Machine-learning estimates, not calculations

The v(Ga)–Be(i) center in wurtzite gallium mononitride was studied in estimated HSE06 hybrid DFT, where its complex binding energy (positive means attraction) for neutral pair from neutral constituents equals 7.86 eV. The S(Se)–v(Zn) center in zinc-blende ZnSe (F-43m, no. 216) was studied in ML-estimated HSE06 hybrid DFT, where its complex binding energy (positive means attraction) for neutral pair from neutral constituents equals 0.35 eV. Within ML-estimated HSE06 hybrid DFT, interstitial Cr next to interstitial Si in diamond cubic Si (Fd-3m) is found to have a complex binding energy (positive means attraction) for EF = Ev + Eg/2 of 1.54 eV. The Ga(Si)–Hf(Si) center in β-trisilicon tetranitride (P63/m, no. 176) was studied in ML-estimated HSE06 hybrid DFT, where its complex binding energy (positive means attraction) for Ga(Si)⁻ + Hf(Si)⁻ → (Ga(Si)–Hf(Si))²⁻ equals -0.56 eV.